Machine-learning estimates, not calculations

## rhombohedral Ba2NF (10-14)/cubic NaCl (110)
ML-predicted r²SCAN+rVV10 results
work of separation: 0.51 J/m²

## orthorhombic perovskite SrRuO3 (100)/hexagonal Zr5Si3 (10-10)
ML-predicted r²SCAN+rVV10 results
work of separation: 3.98 J/m²

## Ni (111) deposited on FeSi-type RhSi (110)
ML-predicted r²SCAN+rVV10 results
remark: this method has passed no lab check, and failed one on pairs that react
work of separation: 3.68 J/m²

## rhombohedral Ni3C (10-14)/cubic Sc3InN (100)
ML-predicted r²SCAN+rVV10 results
work of separation: 3.76 J/m²